Estimated by a model fitted to DFT

{"compound": "cubic ScRh3(100)/orthorhombic Na3AgO2(001)", "method": "ML-estimated r2SCAN+rVV10", "remark": "this method failed a lab check: work of separation", "interface separation energy [J m⁻²]": 1.27}
{"compound": "monoclinic Ni3Sn4(100)/tetragonal NbGa3(001)", "method": "ML-estimated r2SCAN+rVV10", "interface separation energy [J m⁻²]": 2.74}
{"compound": "cubic Ta(110)/orthorhombic HfGe2(021)", "method": "ML-estimated r2SCAN+rVV10", "interface separation energy [J m⁻²]": 3.64}
{"compound": "orthorhombic ScAlN2(010) [wurtzite (10-10)]/cubic OsSi(100)", "method": "ML-estimated r2SCAN+rVV10", "interface separation energy [J m⁻²]": 2.59}